Rough figures, taken from calculations and perturbed at random

crystal & space group & system & theory & remark & result \\
\hline
baddeleyite-type hafnia & - & C$_{O}$-H$_{i}$ complex & approximate hybrid DFT (HSE06) & - & association energy for neutral pair from neutral constituents (positive means attraction) 4.26 eV \\
BN & F-43m & H migration by the interstitial mechanism, zinc-blende, charge +1 & approximate DFT (r2SCAN) & - & 3D migration barrier 0.57 eV \\
α-quartz silicon dioxide & P3$_{2}$21 & H$_{i}$-H$_{i}$ complex & approximate hybrid DFT (HSE06) & H_i–H_i(+2) is lower with its parts further apart & association energy for H$_{i}^{+}$ + H$_{i}^{+}$ -> (H$_{i}$–H$_{i}$)$^{2+}$ (positive means attraction) -1.32 eV \\
baddeleyite (zirconium dioxide) & - & Hf$_{Zr}$-Mg$_{Zr}$ complex & approximate hybrid DFT (HSE06) & - & association energy for Hf$_{Zr}^{0}$ + Mg$_{Zr}^{2-}$ -> (Hf$_{Zr}$–Mg$_{Zr}$)$^{2-}$ (positive means attraction) -0.06 eV \\